# A fitted model's guesses for materials that may not exist

Formula; Space group; Case; Method; Remark; Result
Si2Rh2Ge; C2/c; -; ML-DFT-r2SCAN; -; plasma frequency 3.01 eV
GaPt6Sr2Ge; C2/m; -; ML-DFT-r2SCAN; -; formation energy -0.79 eV per atom
In2ScSe4; R-3m; (0001) facet; ML-DFT-PBEsol; -; work function 4.14 eV
AgCl(100) on top of cubic ZrO2(110), fit 2; -; -; ML-r²SCAN+rVV10 with HSE06 band edges; -; valence offset (film less substrate) 1.19 eV
Pmmn Ag3Sn(100) on P63/mmc WS2(0001); -; -; ML-r²SCAN+rVV10 with HSE06 band edges; this method failed a lab check; electron barrier 0.49 eV
YTc2Si; Cmcm; -; ML-DFT-r2SCAN; -; plasma frequency 3.40 eV
a-Si-B-O-N (cation ratio Si:B = 53:47, N/(N+O) = 0.23); -; -; ML-r²SCAN+rVV10; a learned potential made the glass; Young's modulus 67 GPa
a-BGaTiOx (B:Ga:Ti = 49:27:24); -; -; ML-DFT-r2SCAN; a learned potential made the glass; static dielectric constant 9.0
Mg2Ir2La3Si4; Immm; -; ML-DFT-r2SCAN; -; predicted band gap 0.00 eV
BaxSr1−xZrO3 (x = 0.5)/KNbO3, strained to K0.5Ag0.5TaO3 (001); -; -; an ML model of a dielectric-dependent hybrid with spin–orbit coupling; this method failed a lab check; electron barrier from the first layer into the second -2.24 eV
Si11Cd4; F-43m; -; ML-DFT-r2SCAN; -; bulk modulus 77 GPa
La3AsO7; Cmcm; -; ML-DFT-r2SCAN; -; shear modulus 70 GPa
Hf(SeO3)2; P-3; -; ML-DFT-r2SCAN; -; bulk modulus 21.2 GPa
La12AlB3C6Br9; Pm-3m; -; ML-DFT-r2SCAN; -; bulk modulus 59 GPa
Ta2C(01-11)/PtGe(101) junction, fit 3; -; -; ML-r²SCAN+rVV10; this method failed a lab check; work of separation 3.30 J/m²
rhombohedral InSe(0001) on top of BaSiO3(001); -; -; ML-r²SCAN+rVV10 with HSE06 band edges; -; valence offset (film less substrate) 1.03 eV
Y2SrGaBO7; P21; -; ML-DD-RSH-CAM with spin-orbit coupling; -; predicted band gap 7.34 eV
SrCd2BaSe4; I-4; -; ML-HSE06+D3; -; formation energy -1.37 eV per atom
a-Ge–As–Sb–Se (30 at.% Ge, 12 at.% As, 15 at.% Sb and 43 at.% Se); -; -; ML-DFT-HSE06; a learned potential made the glass; predicted gap without tail states 1.65 eV
RuAl(110)/Ta2O5(100) interface; -; -; ML-r²SCAN+rVV10 with HSE06 band edges; -; electron barrier 1.03 eV
B5Ni; Amm2; -; ML-DFT-r2SCAN; -; plasma frequency 3.29 eV
a-PbBiTeBaOx (Pb:Bi:Te:Ba = 47:29:16:8); -; -; ML-r²SCAN with HSE06's shift; "a learned potential made the glass; this method failed a lab check"; predicted Tauc gap 2.93 eV
RuCs2S3O12; R-3m; (01-18) facet; ML-RPBE; -; adsorption energy of O by RPBE 2.49 eV
PdCu3/CdSe(10-10) metal-semiconductor junction; -; -; ML-DFT-r2SCAN; -; interface energy 0.86 J/m²
HfSnO4; I41/a; -; ML-r²SCAN+rVV10; -; shear modulus 58 GPa
Y2SiO5 (yttrium oxyorthosilicate); C2/c; (0 0 1) facet; ML-DFT-r2SCAN; -; surface energy 1.27 J/m²
Sn2BaNaF11; C2/m; -; ML-DFT-HSE06; -; electronic permittivity 2.05
MnCu6Al; P-6m2; -; ML-DFT-r2SCAN; -; mean linear thermal expansion at 300 K 15.7 ppm/K
amorphous aluminum phosphorus oxide (P/(Al+P) = 0.07); -; -; ML-DFT-r2SCAN; a learned potential made the glass; static dielectric constant 8.0
a-As–Sb–Se (44 at.% As, 16 at.% Sb and 40 at.% Se); -; -; an ML model of a learned potential; -; density 4.69 g/cm³
GaCo4CuS8; F-43m; -; ML-DFT-r2SCAN; without LO-TO splitting; highest zone-center phonon frequency 424 cm⁻¹
YLaGe3N5; P-1; -; ML-DFT-r2SCAN; -; mean lattice thermal conductivity with one isotope of each element at 300 K by the Boltzmann equation in r2SCAN 4.8 W/(m K)